Values estimated by a neural network for materials that may not exist:

ML-r2SCAN predicts that a (113)-oriented Cs₇VO₆ surface (#134) has an ionization energy of 1.71 eV.
ML-r2SCAN+rVV10 gives a (101̄4)-oriented CsNdSe₂ surface (#166) (remark: 4f levels left out) an ionization energy of 4.55 eV.
ML-r2SCAN gives the (010) surface of Tl2AsPO8 (Cmcm) an ionization energy of 8.09 eV.
ML-r2SCAN predicts that a (021)-oriented GdBiO₄ surface (#15) has an ionization energy of 6.30 eV.
ML-r2SCAN+rVV10 predicts that a (011̄2)-oriented Sr₂BaI₆ surface (#147) has an ionization energy of 6.38 eV.
ML-r2SCAN gives a (102)-oriented MgCdZn₂O₄ surface (#121) an ionization energy of 5.85 eV.
ML-r2SCAN predicts that the (110) surface of TiO2 (Pmmm) has an ionization energy of 7.72 eV.
ML-r2SCAN+D3 gives a (321)-oriented SeSiTe₃ surface (#206) an ionization energy of 5.17 eV.
ML-r2SCAN+rVV10 gives a (310)-oriented Zn₃Zr₂O₇ surface (#36) an ionization energy of 6.13 eV.
ML-r2SCAN+rVV10 predicts that the (130) surface of KLa3O5 (Cmcm) has an ionization energy of 3.90 eV.
ML-r2SCAN+rVV10 predicts that the (001) surface of ZnUO₄ (zinc uranate) (#88) has an ionization energy of 7.51 eV.
ML-r2SCAN gives a (100)-oriented Cs₂Sn₂O₃ surface (#199) an ionization energy of 2.89 eV.